Cu2Pd2Ba3 (R-3m, rhombohedral) by ML-r²SCAN+rVV10 -> atomization energy per atom 3.7 eV per atom
N10H6Br2 (P-1, triclinic) by ML-r²SCAN+rVV10 -> atomization energy per atom 3.5 eV per atom
V4C2AsP (P-6m2, hexagonal) by ML-DFT-r2SCAN -> atomization energy per atom 5.7 eV per atom
SnPt9Fe2 (P4/mmm, tetragonal) by ML-DFT-r2SCAN -> atomization energy per atom 5.7 eV per atom
In5AgSr2 (Cmcm, orthorhombic) by ML-DFT-r2SCAN -> atomization energy per atom 2.7 eV per atom
AgLiSiS3 (Cc, monoclinic) by ML-r²SCAN+rVV10 -> atomization energy per atom 4.0 eV per atom
Au3Zn24Mg2Y3 (I4/mmm, tetragonal) by ML-r²SCAN+rVV10 -> atomization energy per atom 2.4 eV per atom
Ir3Fe2GaZnMg (R-3m, rhombohedral) by ML-DFT-r2SCAN -> atomization energy per atom 4.9 eV per atom
Zn2InHf2 (P-6m2, hexagonal) by ML-DFT-r2SCAN -> atomization energy per atom 3.8 eV per atom
Mg14H18Br2Hg2As2 (P-1) by ML-r²SCAN+rVV10 -> atomization energy per atom 2.4 eV per atom
C15H16BrNO (P-1, triclinic) by ML-r²SCAN+rVV10 -> atomization energy per atom 4.9 eV per atom
Sr12Mg4Ba (P4/mmm, tetragonal) by ML-DFT-r2SCAN -> atomization energy per atom 1.7 eV per atom
Ga2La4N (I4/mmm, tetragonal) by ML-r²SCAN+rVV10 -> atomization energy per atom 4.7 eV per atom
GeIrO2 (P-3, trigonal) by ML-DFT-r2SCAN -> atomization energy per atom 5.1 eV per atom
AlZn (Pm-3m) by ML-DFT-r2SCAN -> atomization energy per atom 2.4 eV per atom
Ta2LaKO7 (P4/mmm, tetragonal) by ML-DFT-r2SCAN -> atomization energy per atom 6.9 eV per atom
ordered PdGa0.5Al0.5 (Pmma, orthorhombic) by ML-DFT-r2SCAN -> atomization energy per atom 4.4 eV per atom
In2Eu2RbCs (P4mm, tetragonal) by ML-r²SCAN+rVV10 -> atomization energy per atom 2.3 eV per atom
Bi2InPd5 (I4/mmm, tetragonal) by ML-DFT-r2SCAN -> atomization energy per atom 3.8 eV per atom
HgAu2GeTe3S (Cm) by ML-r²SCAN+rVV10 -> atomization energy per atom 2.9 eV per atom
Ta6Cu2BN3 (P21/m) by ML-DFT-r2SCAN -> atomization energy per atom 7.1 eV per atom
AlB4V4O (R3m, rhombohedral) by ML-DFT-r2SCAN -> atomization energy per atom 6.0 eV per atom
GaSc2Pd6 (P4_2/mnm, tetragonal) by ML-DFT-r2SCAN -> atomization energy per atom 4.8 eV per atom
TaSc12Sr4O4 (C2/m, monoclinic) by ML-DFT-r2SCAN -> atomization energy per atom 4.7 eV per atom